Estimated by a model fitted to DFT

## P63/mmc Ho(10-11)/Pm-3m TmIn3(111) interface
estimated r2SCAN+rVV10 results
work of separation: 2.2 J/m²

## I4/m Nb5Te4(110)/Cmc21 WP2(111) interface
estimated r2SCAN+rVV10 results
work of separation: 1.2 J/m²

## Pm-3m NdCd(100) on Fm-3m HgPo(100)
estimated r2SCAN+rVV10 results
work of separation: 2.4 J/m²

## Pm-3n Mo3Ge(110)/Fm-3m Pd(110) interface
estimated r2SCAN+rVV10 results
work of separation: 5.5 J/m²

## P6222 NbSi2(0001)/Cmc21 MoP2(010) interface
estimated r2SCAN+rVV10 results
work of separation: 2 J/m²

## Pnma PdGe(011) on Immm K2PtS2(011)
estimated r2SCAN+rVV10 results
remark: this method failed a lab check: work of separation
work of separation: 0.8 J/m²

## P-6m2 TaN(10-10)/P-6m2 NbN(10-12) interface
estimated r2SCAN+rVV10 results
work of separation: 3.5 J/m²

## P42/mnm RuO2(110)/P6/mmm AlB2(10-12) interface
estimated r2SCAN+rVV10 results
work of separation: 4.2 J/m²

## Pnma K2SO4(001) on Fm-3m PbS(111)
estimated r2SCAN+rVV10 results
work of separation: 0.4 J/m²

## P-421c Pd4Se(100)/I4/mcm CoSn2(110) interface
estimated r2SCAN+rVV10 results
work of separation: 3.1 J/m²

## P42/mnm V8N(110)/Fm-3m Pd(100) interface
estimated r2SCAN+rVV10 results
work of separation: 5.5 J/m²

## P-6m2 WN(0001)/Fm-3m Cs2TeBr6(111) interface
estimated r2SCAN+rVV10 results
remark: this method failed a lab check: work of separation
work of separation: 1 J/m²

## Ni(001)/YVO4(100) (zircon structure) interface
estimated r2SCAN+rVV10 results
remark: this method failed a lab check: a work of adhesion's change between two substrates
work of separation: 1.2 J/m²

## TiAl(101) on ZrO2(111) (baddeleyite structure)
estimated r2SCAN+rVV10 results
remark: this method failed a lab check: a work of adhesion's change between two substrates
work of separation: 1.8 J/m²

## Cmcm HfSi2(001) on F-43m GaSb(110)
estimated r2SCAN+rVV10 results
remark: this method failed a lab check: work of separation
work of separation: 1.1 J/m²

## P6/mmm TaB2(10-11) on I41/amd Sn(101)
estimated r2SCAN+rVV10 results
work of separation: 1.6 J/m²

## P6/mmm FeSn(10-10)/Im-3m Na(100) interface
estimated r2SCAN+rVV10 results
work of separation: 1.2 J/m²

## Ce(111)/Ta2Si(101) (CuAl2 structure) interface
estimated r2SCAN+rVV10 results
remark: this method has passed no lab check, and failed one on pairs that react
work of separation: 3.2 J/m²

## C2/c GdNbO4(110)/Fm-3m RbBr(100) interface
estimated r2SCAN+rVV10 results
work of separation: 0.7 J/m²

## Ag(111)/ZnO(11−20) (wurtzite structure) interface
estimated r2SCAN+rVV10 results
remark: this method failed a lab check: a work of adhesion's change between two substrates
work of separation: 1 J/m²

## P63/mmc Na3As(0001)/Fm-3m RbH(100) interface
estimated r2SCAN+rVV10 results
work of separation: 0.4 J/m²

## Cmcm CaAg(010)/R-3c GaF3(01-12) interface
estimated r2SCAN+rVV10 results
remark: this method failed a lab check: work of separation
work of separation: 1.7 J/m²

## P63/mmc Ti(10-10) on P63/mmc MoSe2(0001)
estimated r2SCAN+rVV10 results
remark: this method failed a lab check: work of separation
work of separation: 1.8 J/m²

## I4/mmm Mn3Ga(001)/R-3m NaInS2(10-14) interface
estimated r2SCAN+rVV10 results
remark: this method failed a lab check: work of separation
work of separation: 1.8 J/m²

## Pca21 PtGeSe(010)/F-43m ScNiSb(100) interface
estimated r2SCAN+rVV10 results
work of separation: 1.9 J/m²

## P63/mmc La(0001)/P-3m1 Li2CeP2(0001) interface
estimated r2SCAN+rVV10 results
remark: this method failed a lab check: work of separation
work of separation: 1.6 J/m²

## P63/m Nb3Se4(10-10)/Pnnm FeSe2(010) interface
estimated r2SCAN+rVV10 results
remark: this method failed a lab check: work of separation
work of separation: 1.1 J/m²

## P-6m2 ZrTe(10-10)/Pmn21 Cu2ZnSiS4(010) interface
estimated r2SCAN+rVV10 results
remark: this method failed a lab check: work of separation
work of separation: 0.3 J/m²

## Pm-3m NbO(110)/P63/mmc MoTe2(0001) interface
estimated r2SCAN+rVV10 results
remark: this method failed a lab check: work of separation
work of separation: 0.6 J/m²

## I4/mmm TiH2(101)/P63mc AlN(0001)A interface
estimated r2SCAN+rVV10 results
remark: this method failed a lab check: work of separation
work of separation: 2.9 J/m²

## R-3c Ni3C(11-23)/P-3m1 Ti2O(0001) interface
estimated r2SCAN+rVV10 results
work of separation: 6.1 J/m²

## Ag(111)/SnO2-terminated BaSnO3(001) (cubic perovskite structure) interface
estimated r2SCAN+rVV10 results
remark: this method failed a lab check: a work of adhesion's change between two substrates
work of separation: 1.2 J/m²